Machine-learning estimates for materials that may not exist (not simulated directly):

We ran ML-r²SCAN+rVV10 on a-Se<sub>60</sub>Te<sub>31</sub>As<sub>9</sub> (remark: a learned potential made the glass) and found that its tensile modulus is 15.3 GPa.
We ran ML-r²SCAN+rVV10 on Re(0001) bonded to Pt-ended delafossite-structured PtCoO<sub>2</sub>(0001) (remark: this method failed a lab check) and found that its separation work is 6.25 J/m^2.
We ran ML-r²SCAN on a-GeO<sub>2</sub>-MgO (molar ratio 90:10) (remark: a learned potential made the glass) and found that its predicted E<sub>gap</sub> (incl. tail states) is 3.50 eV.
We ran ML-r²SCAN+rVV10 on a-Te<sub>35</sub>Ga<sub>31</sub>Se<sub>25</sub>Sb<sub>9</sub> (remark: a learned potential made the glass) and found that its gravimetric density is 5.23 g/cm3.
We ran ML-RPBE on the (001) facet of orthorhombic Co<sub>3</sub>In<sub>2</sub>Sn<sub>2</sub> in Immm and found that its hydrogen adsorption energy calculated with the RPBE functional is -0.19 eV.
When a rhombohedral MgPdF<sub>6</sub>(0001)/HfO<sub>2</sub>(010) (Pbca) heterostructure is calculated with ML-r²SCAN+rVV10 with HSE06 band edges, the VBO (MgPdF<sub>6</sub> relative to HfO<sub>2</sub>) is -1.89 eV.
We ran ML-HSE06 on tetragonal TlGdSeS in I-4 and found that its predicted VBM–CBM gap is 2.08 eV.
When rhombohedral NiAl<sub>2</sub>TiO<sub>6</sub> in R3 is calculated with ML-r²SCAN, the shear modulus G is 118 GPa.
We ran ML-r²SCAN on Fe<sub>3</sub>Rh on an a-Al<sub>2</sub>O<sub>3</sub> substrate (remark: a learned potential made the glass) and found that its unrelaxed W<sub>sep</sub> is 1.80 J/m^2.
When amorphous Al54La28Y13Si5 oxide is calculated with ML-HSE06 (remark: a learned potential made the glass), the predicted E<sub>gap</sub> (incl. tail states) is 5.30 eV.
When a-Te<sub>91</sub>Al<sub>9</sub> is calculated with ML-r²SCAN with HSE06's shift (remark: a learned potential made the glass; this method failed a lab check), the predicted Tauc gap is 0.57 eV.
We ran ML-r²SCAN on orthorhombic La<sub>4</sub>Hf<sub>9</sub>GaAs<sub>7</sub>C<sub>6</sub> in Pmm2 and found that its plasma frequency is 3.00 eV.
When the junction between β-Al<sub>0.75</sub>In<sub>0.5</sub>Ga<sub>0.75</sub>O<sub>3</sub> and β-Ga<sub>2</sub>O<sub>3</sub> grown on β-AlGaO<sub>3</sub>(010) is calculated with an ML model of a dielectric-dependent hybrid + spin-orbit coupling (remark: this method failed a lab check), the CBO (β-Ga<sub>2</sub>O<sub>3</sub> relative to β-Al<sub>0.75</sub>In<sub>0.5</sub>Ga<sub>0.75</sub>O<sub>3</sub>) is 0.13 eV.
When rhombohedral LiRhO<sub>2</sub> in R-3m is calculated with ML-r²SCAN, the compression modulus is 134 GPa.
When the (010) facet of orthorhombic Cs<sub>2</sub>PtBi<sub>2</sub> in Cmcm is calculated with ML-r²SCAN+rVV10, the specific surface energy is 0.23 J/m^2.
When a graphite contact to PdS<sub>2</sub> monolayer is calculated with ML-r²SCAN+rVV10, the unrelaxed work of adhesion is 0.31 J/m^2.
We ran ML-r²SCAN on tetragonal CuCd<sub>2</sub>VS<sub>4</sub> in I-4 and found that its hole eff. mass is 2.18 m_e.
We ran ML-r²SCAN+rVV10 with HSE06 band edges on a cubic MgS(100)/orthorhombic SrCO<sub>3</sub>(001) heterostructure and found that its VBO (MgS relative to SrCO<sub>3</sub>) is 2.10 eV.
We ran ML-r²SCAN with HSE06 band edges on F on O's site in Bi3SbO7 in P-1 (in the growth that favours it most) (remark: further charges may be stable) and found that its ΔH<sub>f</sub> (E<sub>F</sub> = E<sub>VBM</sub> + E<sub>g</sub>/2) is 0.00 eV.
We ran ML-r²SCAN on the (110) facet of tetragonal Ta<sub>5</sub>Hf<sub>3</sub> in I4/mcm and found that its work function is 3.97 eV.
When Al(001) bonded to orthorhombic perovskite-structured LaInO<sub>3</sub>(010) is calculated with ML-r²SCAN+rVV10 (remark: this method failed a lab check), the separation work is 2.63 J/m^2.
We ran ML-r²SCAN on tetragonal Y<sub>3</sub>HfCu<sub>12</sub>Au<sub>16</sub> in P4/mmm and found that its formation energy is -0.31 eV atom⁻¹.
When the (103) facet of orthorhombic MgReRh in Imma is calculated with ML-r²SCAN, the work function is 4.29 eV.
When Ir(111) bonded to SrO-ended cubic perovskite-structured SrTiO<sub>3</sub>(001) is calculated with ML-r²SCAN+rVV10 with HSE06 band edges, the n-type barrier height is 1.84 eV.